compound; method; remark; work of separation per unit area [J/m^2]
F-43m BAs(110) on Fm-3m PrH2(111); ML-r²SCAN+rVV10; this method failed a lab check; 1.73
P6/mmm ThIr5(0001) on Pnma BaCu2S2(001); ML-r²SCAN+rVV10; this method failed a lab check; 3.11
film of NdGaO3(110) [Pnma] on ZnPtF6(12-32) [R-3]; ML-r²SCAN+rVV10; this method failed a lab check; 1.53
Fm-3m Rb2S(111) on Fd-3m ZnGa2O4(100); ML-r²SCAN+rVV10; this method failed a lab check; 0.97
film of NiSb(0001) [P63/mmc] on BeO(10-10) [P63mc]; ML-r²SCAN+rVV10; this method failed a lab check; 1.02
film of SnF4(001) [I4/mmm] on CuAu3(100) [Pm-3m]; ML-r²SCAN+rVV10; this method failed a lab check; 0.58
film of Li(100) [Im-3m] on ZrN(100) [Fm-3m], lattice match 2; ML-r²SCAN+rVV10; this method failed a lab check; 1.36
film of AgCl(110) [Fm-3m] on LaAlO3(11-20) [R-3c]; ML-r²SCAN+rVV10; this method failed a lab check; 1.16
film of ZnO(11-20) [P63mc] on ScAl3C3(0001) [P63/mmc]; ML-r²SCAN+rVV10; this method failed a lab check; 2.36
film of CdZnTe2(100) [P-4m2] [zincblende (110)] on Sb(0001) [R-3m]; ML-r²SCAN+rVV10; this method failed a lab check; 0.29
film of CoSi2(110) [Fm-3m] on Pd7Se4(010) [P21212]; ML-r²SCAN+rVV10; this method failed a lab check; 2.72
film of C(0001) [P63/mmc] on GaS(0001) [P63/mmc]; ML-r²SCAN+rVV10; this method failed a lab check; 0.28
film of YSi2(103) [I41/amd] on SnO2(100) [P42/mnm]; ML-r²SCAN+rVV10; this method failed a lab check; 1.90
P4/mmm BaNb4O6(001) on Pnnm RuP2(101); ML-r²SCAN+rVV10; this method failed a lab check; 1.71
R-3m PtCoO2(01-12) on R-3m RbTmO2(10-14); ML-r²SCAN+rVV10; this method failed a lab check; 1.12
Fm-3m CaO(100) on P4/mmm FePt(100); ML-r²SCAN+rVV10; this method failed a lab check; 1.54
film of SrGd2O4(100) [Pnma] on InGaZnO4(11-20) [R3m]; ML-r²SCAN+rVV10; this method failed a lab check; 1.32
film of Cu(100) [Fm-3m] on CuInSe2(110) [I-42d]; ML-r²SCAN+rVV10; this method failed a lab check; 1.46
film of Hf5Al3N(10-10) [P63/mcm] on Ir2P(110) [Fm-3m]; ML-r²SCAN+rVV10; this method failed a lab check; 4.46
film of Ta(110) [Im-3m] on NbBO4(110) [I41/amd]; ML-r²SCAN+rVV10; this method failed a lab check; 3.00
film of Ca2Si(100) [Pnma] on LaAsTe(001) [Pnma]; ML-r²SCAN+rVV10; this method failed a lab check; 1.22
Fm-3m ZrB12(110) on Im-3m W(100), fit 4; ML-r²SCAN+rVV10; this method failed a lab check; 6.08
film of TiO2(101) [I41/amd] on La2O3(110) [Ia-3]; ML-r²SCAN+rVV10; this method failed a lab check; 1.44
Pm-3m NbO(100) on P4/mmm CuAu(001); ML-r²SCAN+rVV10; this method failed a lab check; 3.80
film of ZrSiO4(110) [I41/amd] on SrS(100) [Fm-3m]; ML-r²SCAN+rVV10; this method failed a lab check; 0.45
film of SrV2O6(100) [Pnma] on CaCN2(11-20) [R-3m]; ML-r²SCAN+rVV10; this method failed a lab check; 0.38
film of Os(10-11) [P63/mmc] on BaWO4(001) [I41/a]; ML-r²SCAN+rVV10; this method failed a lab check; 1.16
Fd-3m SrPd2(100) on F-43m ZnTe(110), fit 2; ML-r²SCAN+rVV10; this method failed a lab check; 1.37
film of CuAu3(110) [Pm-3m] on BaCu2Se2(001) [Pnma]; ML-r²SCAN+rVV10; this method failed a lab check; 1.91
film of TiAlN2(001) [P4/mmm] [rock salt (100)] on ZrPtGe(001) [Pnma]; ML-r²SCAN+rVV10; this method failed a lab check; 2.65
film of K2S(111) [Fm-3m] on AuSn4(010) [Ccce]; ML-r²SCAN+rVV10; this method failed a lab check; 0.47
film of Ti3Al(0001) [P63/mmc] on Ge2Sb2Te5(0001) [P-3m1]; ML-r²SCAN+rVV10; this method failed a lab check; 1.79